Machine-learning estimates for real and hypothetical materials (not first-principles results):

PrMn7O12 (Pm-3m) by ML-r2SCAN+U (remark: 4f levels left out) → estimated electronic band gap 0.00 eV
Pmc21 InGaN2(110) [wurtzite (10-10)] on P3121 Te(10-10) by ML-r2SCAN+rVV10 (remark: this method failed a lab check) → ideal work of separation 0.90 J/m^2
InAgGeTe4 (I-4), Al-on-Ge substitution by ML-HSE06 (remark: further charges may be stable) → transition level ε(0/−) measured from the VBM 0.01 eV
ZnV2TiC2 (P63/mmc) by ML-r2SCAN → estimated electronic band gap 0.00 eV
ScRh on amorphous ZrO2 by ML-r2SCAN (remark: a learned potential made the glass; this method failed a lab check) → effective workfunction Φ_eff 3.74 eV
TaB/Ga2AsSb(001) metal-semiconductor junction by ML-r2SCAN with HSE06 band edges (remark: this method failed a lab check) → φBn 0.19 eV
SrZrO3/YScO3 on KNbO3(001) by an ML model of a dielectric-dependent hybrid + spin-orbit coupling (remark: this method failed a lab check) → valence band offset Ev(SrZrO3) − Ev(YScO3) -0.60 eV
VLiB3 (R-3m) by ML-r2SCAN → bulk modulus B 89 GPa
amorphous SiO2/HfO2 with an oxide layer of 50% Lu and 50% Sr by ML-r2SCAN (remark: a learned potential made the glass; this method failed a lab check; the HfO2 is largely crystalline) → ΔVT -0.751 V
ZrScNdBaO6 (P1) by ML-r2SCAN → heat of formation -3.68 eV atom⁻¹
amorphous Si25Se62Te13 by ML-r2SCAN+rVV10 (remark: a learned potential made the glass) → mass per unit volume 3.74 g/cm3
CdTe(100) [F-43m] with a TaN(100) [Fm-3m] overlayer by ML-r2SCAN+rVV10 with HSE06 band edges (remark: this method failed a lab check) → φBn 0.05 eV